Surrogate-model predictions

1. P4/mmm CuAu(101) on Pnma SrCaSi(100): estimated r2SCAN+rVV10 (remark: this method failed a lab check: work of separation) work of separation W_sep 1.69 J m-2
2. AlGaN2(100) [wurtzite (11-20)]/Y2MoO6(010) junction: estimated r2SCAN+rVV10 work of separation W_sep 2.74 J m-2
3. NbRu(101)/LiPd(10-10) junction: estimated r2SCAN+rVV10 work of separation W_sep 3.79 J m-2
4. Zr5Si3(0001)/NiB(111) junction: estimated r2SCAN+rVV10 work of separation W_sep 3.38 J m-2
5. TiAl-terminated antiperovskite-structured Ti3AlC(111) with an Au(111) overlayer: estimated r2SCAN+rVV10 (remark: this method has passed no lab check, and failed one on pairs that react) work of separation W_sep 3.47 J m-2
6. O-terminated delafossite-structured PdCoO2(0001) with a W(110) overlayer: estimated r2SCAN+rVV10 (remark: this method has passed no lab check, and failed one on pairs that react) work of separation W_sep 4.35 J m-2
7. NbIr(100)/Cu2ZnSiTe4(001) junction: estimated r2SCAN+rVV10 (remark: this method failed a lab check: work of separation) work of separation W_sep 2.14 J m-2
8. ZrW2(110)/Cr2AlC(0001) junction: estimated r2SCAN+rVV10 work of separation W_sep 5.1 J m-2
9. Y2C(10-14)/BaAgSb(0001) junction: estimated r2SCAN+rVV10 (remark: this method failed a lab check: work of separation) work of separation W_sep 0.54 J m-2
10. NiGe(001)/GeAsSe(001) junction: estimated r2SCAN+rVV10 (remark: this method failed a lab check: work of separation) work of separation W_sep 0.7 J m-2
11. Li2O(111)/hexagonal CdS(0001)B junction: estimated r2SCAN+rVV10 work of separation W_sep 0.74 J m-2
12. Ni3S2(10-11)/WB(001) junction: estimated r2SCAN+rVV10 work of separation W_sep 2 J m-2